At the ML-r2SCAN+rVV10 with HSE06 band edges level, a CuBS$_{2}$(101) [I$\bar{4}$2d]/Ta$_{3}$N$_{5}$(110) [Cmcm] stack shows a band offset VBM(CuBS$_{2}$) − VBM(Ta$_{3}$N$_{5}$) of 0.93 eV.
At the ML-r2SCAN+rVV10 with HSE06 band edges level, a MnO$_{2}$(100) [P4$_{2}$/mnm]/BaS$_{3}$(101) [P$\bar{4}$2$_{1}$m] stack shows a band offset VBM(MnO$_{2}$) − VBM(BaS$_{3}$) of -1.10 eV.
At the ML-r2SCAN+rVV10 with HSE06 band edges level, a LaN(100) [Fm$\bar{3}$m]/BaZrO$_{3}$(100) [Pm$\bar{3}$m] stack shows a band offset VBM(LaN) − VBM(BaZrO$_{3}$) of 1.88 eV.
According to ML-r2SCAN+rVV10 with HSE06 band edges, an IrP$_{3}$(110) [Im$\bar{3}$]/NaBr(100) [Fm$\bar{3}$m] stack has a band offset VBM(IrP$_{3}$) − VBM(NaBr) of 3.66 eV.
At the ML-r2SCAN+rVV10 with HSE06 band edges level, a MoO$_{3}$(100) [Pnma]/CaMoO$_{4}$(001) [I4$_{1}$/a] stack shows a band offset VBM(MoO$_{3}$) − VBM(CaMoO$_{4}$) of -1.30 eV.
At the ML-r2SCAN+rVV10 with HSE06 band edges level, a RbH(100) [Fm$\bar{3}$m]/PrOBr(001) [P4/nmm] stack (remark: 4f levels left out) shows a band offset VBM(RbH) − VBM(PrOBr) of 3.52 eV.
At the ML-r2SCAN+rVV10 with HSE06 band edges level, a CaSnO$_{3}$(010) [Pnma]/HfS$_{3}$(001) [P2$_{1}$/m] stack shows a band offset VBM(CaSnO$_{3}$) − VBM(HfS$_{3}$) of -0.15 eV.
At the ML-r2SCAN+rVV10 with HSE06 band edges level, a TlBr(110) [Pm$\bar{3}$m]/AlF$_{3}$(01$\bar{1}$2) [R$\bar{3}$c] stack shows a band offset VBM(TlBr) − VBM(AlF$_{3}$) of 6.46 eV.
According to ML-r2SCAN+rVV10 with HSE06 band edges, a La$_{2}$O$_{2}$Te(102) [I4/mmm]/InP(100) [F$\bar{4}$3m] stack, coincidence cell 2 has a band offset VBM(La$_{2}$O$_{2}$Te) − VBM(InP) of -0.05 eV.
At the ML-r2SCAN+rVV10 with HSE06 band edges level, a Sr$_{3}$SiO$_{5}$(110) [P4/ncc]/Ba$_{3}$Nb$_{2}$O$_{8}$(01$\bar{1}$2) [R$\bar{3}$m] stack shows a band offset VBM(Sr$_{3}$SiO$_{5}$) − VBM(Ba$_{3}$Nb$_{2}$O$_{8}$) of 1.75 eV.
According to ML-r2SCAN+rVV10 with HSE06 band edges, a Sr$_{2}$SnS$_{4}$(100) [Ama2]/ZrO$_{2}$(111) [Fm$\bar{3}$m] stack, coincidence cell 2 has a band offset VBM(Sr$_{2}$SnS$_{4}$) − VBM(ZrO$_{2}$) of 1.59 eV.
According to ML-r2SCAN+rVV10 with HSE06 band edges, R-3m SnSb2Te4(0001) on P42/ncm AuBr(001) has a band offset VBM(SnSb$_{2}$Te$_{4}$) − VBM(AuBr) of 1.15 eV.
According to ML-r2SCAN+rVV10 with HSE06 band edges, a CdSnP$_{2}$(110) [I$\bar{4}$2d]/BaO$_{2}$(001) [I4/mmm] stack has a band offset VBM(CdSnP$_{2}$) − VBM(BaO$_{2}$) of 1.11 eV.
According to ML-r2SCAN+rVV10 with HSE06 band edges, Cmcm NaAlF4(010) on P63/mmc MoTe2(0001) has a band offset VBM(NaAlF$_{4}$) − VBM(MoTe$_{2}$) of -4.72 eV.
According to ML-r2SCAN+rVV10 with HSE06 band edges, a BeSe(110) [F$\bar{4}$3m]/Ba$_{3}$V$_{2}$O$_{8}$(01$\bar{1}$2) [R$\bar{3}$m] stack has a band offset VBM(BeSe) − VBM(Ba$_{3}$V$_{2}$O$_{8}$) of 2.82 eV.
At the ML-r2SCAN+rVV10 with HSE06 band edges level, P4/nmm SrHBr(001) on F-43m CdSe(110), fit 2 shows a band offset VBM(SrHBr) − VBM(CdSe) of -0.83 eV.
At the ML-r2SCAN+rVV10 with HSE06 band edges level, an InSe(0001) [R3m]/SnWO$_{4}$(010) [Pnna] stack shows a band offset VBM(InSe) − VBM(SnWO$_{4}$) of -0.14 eV.
According to ML-r2SCAN+rVV10 with HSE06 band edges, a Gd$_{2}$O$_{3}$(110) [Ia$\bar{3}$]/BaTiO$_{3}$(110) [P4mm] stack (remark: 4f levels left out) has a band offset VBM(Gd$_{2}$O$_{3}$) − VBM(BaTiO$_{3}$) of -0.13 eV.
At the ML-r2SCAN+rVV10 with HSE06 band edges level, a BiOI(001) [P4/nmm]/SrS(100) [Fm$\bar{3}$m] stack shows a band offset VBM(BiOI) − VBM(SrS) of -1.55 eV.
At the ML-r2SCAN+rVV10 with HSE06 band edges level, Cm ScAl3N4(010) [wurtzite (11-20)] on C2/c Ta2O5(110), fit 2 shows a band offset VBM(ScAl$_{3}$N$_{4}$) − VBM(Ta$_{2}$O$_{5}$) of 1.42 eV.
At the ML-r2SCAN+rVV10 with HSE06 band edges level, I-42d SiO2(001) on I4/mmm Sr4As2O(001) shows a band offset VBM(SiO$_{2}$) − VBM(Sr$_{4}$As$_{2}$O) of -5.15 eV.
At the ML-r2SCAN+rVV10 with HSE06 band edges level, a Sc$_{2}$Te$_{3}$(001) [Fddd]/PbF$_{2}$(110) [Fm$\bar{3}$m] stack shows a band offset VBM(Sc$_{2}$Te$_{3}$) − VBM(PbF$_{2}$) of 3.86 eV.
At the ML-r2SCAN+rVV10 with HSE06 band edges level, a Ge$_{2}$Sb$_{2}$Te$_{5}$(0001) [P$\bar{3}$m1]/BaSnO$_{3}$(100) [Pm$\bar{3}$m] stack, coincidence cell 4 shows a band offset VBM(Ge$_{2}$Sb$_{2}$Te$_{5}$) − VBM(BaSnO$_{3}$) of 1.69 eV.
According to ML-r2SCAN+rVV10 with HSE06 band edges, P21/c SrBiO3(011) on Fd-3m Si(100), fit 4 has a band offset VBM(SrBiO$_{3}$) − VBM(Si) of -0.46 eV.
At the ML-r2SCAN+rVV10 with HSE06 band edges level, an AlSb(110) [F$\bar{4}$3m]/TiS$_{3}$(10$\bar{1}$) [P2$_{1}$/m] stack shows a band offset VBM(AlSb) − VBM(TiS$_{3}$) of 0.28 eV.
At the ML-r2SCAN+rVV10 with HSE06 band edges level, a SrTiO$_{3}$(100) [Pm$\bar{3}$m]/Cu$_{2}$MgSiSe$_{4}$(010) [Pmn2$_{1}$] stack shows a band offset VBM(SrTiO$_{3}$) − VBM(Cu$_{2}$MgSiSe$_{4}$) of -1.21 eV.
According to ML-r2SCAN+rVV10 with HSE06 band edges, a HfS$_{3}$(001) [P2$_{1}$/m]/BeSe(110) [F$\bar{4}$3m] stack has a band offset VBM(HfS$_{3}$) − VBM(BeSe) of -0.38 eV.
At the ML-r2SCAN+rVV10 with HSE06 band edges level, Pa-3 ZnSe2(100) on Fm-3m CsF(100) shows a band offset VBM(ZnSe$_{2}$) − VBM(CsF) of 1.64 eV.
According to ML-r2SCAN+rVV10 with HSE06 band edges, a ZnSiO$_{3}$(110) [C2/c]/MoSe$_{2}$(0001) [P6$_{3}$/mmc] stack, coincidence cell 2 has a band offset VBM(ZnSiO$_{3}$) − VBM(MoSe$_{2}$) of -3.47 eV.
According to ML-r2SCAN+rVV10 with HSE06 band edges, a RbPrSe$_{2}$(0001) [R$\bar{3}$m]/Si$_{3}$N$_{4}$(10$\bar{1}$0) [P31c] stack (remark: 4f levels left out) has a band offset VBM(RbPrSe$_{2}$) − VBM(Si$_{3}$N$_{4}$) of 1.35 eV.
According to ML-r2SCAN+rVV10 with HSE06 band edges, a CdTe(110) [F$\bar{4}$3m]/Ba$_{2}$SnO$_{4}$(101) [Pbam] stack has a band offset VBM(CdTe) − VBM(Ba$_{2}$SnO$_{4}$) of 1.39 eV.
According to ML-r2SCAN+rVV10 with HSE06 band edges, a NaCl(100) [Fm$\bar{3}$m]/LaScO$_{3}$(001) [Pnma] stack has a band offset VBM(NaCl) − VBM(LaScO$_{3}$) of -1.50 eV.